Q: What does ML-HSE give for the (11-20) facet of magnesium metastannate [R-3] (from the bulk band edges)?
A: The ionization potential (IP) is 8.8 eV.

Q: What does ML-HSE give for the (001) facet of Nd2MgS4 [Pnma] (from the bulk band edges) (remark: 4f levels left out)?
A: The ionization potential (IP) is 6.7 eV.

Q: What does an ML model of a dielectric-dependent hybrid + spin-orbit coupling give for the lead metastannate/BaZr0.25Ti0.75O3 heterojunction, strained to LaInO3 (001) (remark: this method failed a lab check)?
A: The valence band discontinuity ΔEv (positive if higher in PbSnO3) is 0.4 eV.

Task: estimate the ML-r²SCAN result for PtRh2B2 [Cc].
Answer: ΔEf -0.3 eV/atom